Properties predicted by machine learning for real and hypothetical materials (not simulated directly).

compound & symmetry & theory & result \\
\hline
La₄SbO₄Cl & P-1, No. 2 & ML-r2SCAN & high-frequency dielectric constant ε_∞ (r2SCAN) 6.6 \\
CaRh₂O₄ & Fd-3m, No. 227 & ML-HSE06 & high-frequency relative permittivity 5.1 \\
Ra2LaSbO6 & P21 & ML-r²SCAN0 & high-frequency relative permittivity 3.7 \\
KSr₂IO₆ & P2₁/c, No. 14 & ML-HSE06, on the structure from B3LYP & HSE06 electronic dielectric constant 2.9 \\
Mg₂MnS₃ & Cc, No. 9 & ML-HSE06 & high-frequency relative permittivity 4.1 \\
WTe2 & P63/mmc & ML-HSE06+D3 & high-frequency relative permittivity 14 \\
Li₂SrTa₂O₇ & I4/mmm, No. 139 & ML-HSE06 & high-frequency relative permittivity 4.0 \\
Y₂BeSe₄ & Fd-3m, No. 227 & ML-HSE06 & high-frequency relative permittivity 6.4 \\
C4H8CrO5 & P1 & ML-r²SCAN+U and HSE06 & high-frequency relative permittivity 2.4 \\
Bi₂GaTaO₇ & Imma, No. 74 & ML-r2SCAN & high-frequency relative permittivity 6.1 \\
K4V2In2AgS10 & Fddd & ML-r²SCAN and r²SCAN+rVV10 & high-frequency relative permittivity 5.1 \\
LaLuAg₂TeSeO₂ & P4mm, No. 99 & ML-HSE06 & high-frequency relative permittivity 6.9 \\
BSe & R-3m & ML-r2SCAN & high-frequency dielectric constant ε_∞ (r2SCAN) 6.7 \\
Ba₃Y(BO₃)₃ & R-3, No. 148 & ML-HSE06 & high-frequency relative permittivity 3.1 \\
AgCrTiS4 & R3m & ML-HSE06 & high-frequency relative permittivity 11 \\
Sr₂MoO₅ & C2/m, No. 12 & ML-HSE06 & high-frequency relative permittivity 3.0 \\
Ca₃Cd₆Bi₂Te₆As₈ & Cm, No. 8 & ML-HSE06 & high-frequency relative permittivity 13 \\
strontium manganese trioxide & Pm-3m, No. 221 & ML-r2SCAN & high-frequency relative permittivity 9 \\
Rb₃Y₂InO₆ & C2/m, No. 12 & ML-r2SCAN & high-frequency relative permittivity 3.5 \\
MnTe₂AsSO₁₂ & P-1, No. 2 & ML-HSE06 & high-frequency relative permittivity 3.8 \\
bichromate of potash & C2/c, No. 15 & ML-HSE06 & high-frequency relative permittivity 2.7 \\
Ag₄Rh₂O₅ & Pnna, No. 52 & ML-r2SCAN & high-frequency relative permittivity 11 \\
MgBe₂(PO₄)₂ & P-31c, No. 163 & ML-r2SCAN & high-frequency dielectric constant ε_∞ (r2SCAN) 2.6 \\
K5LiBi2 & Cmcm & ML-r2SCAN & high-frequency relative permittivity 6.9 \\
ZnCuO₂ & P4/mmm, No. 123 & ML-HSE06 & high-frequency relative permittivity 5.3 \\
CaVSiO₅ & P2₁/c, No. 14 & ML-HSE06 & high-frequency relative permittivity 3.9 \\
BaB2O4 & P21/c & ML-r2SCAN & high-frequency relative permittivity 3.1 \\
Cs2CaO4 & Pnma & ML-HSE06 & high-frequency relative permittivity 2.7 \\
Na₃Li₄NbAg₂S₃O₄ & Ama2, No. 40 & ML-HSE06 & high-frequency relative permittivity 3.9 \\
Be₁₄CdIn₂GeC₄N₈ & I-42m, No. 121 & ML-r2SCAN & high-frequency dielectric constant ε_∞ (r2SCAN) 6.2 \\
Ca2TaWO6 & P21/m & ML-HSE06, on the structure from r²SCAN+U & high-frequency relative permittivity 5.5 \\
RbRaCl3 & Pnma & ML-r²SCAN and r²SCAN+rVV10 & high-frequency relative permittivity 2.6 \\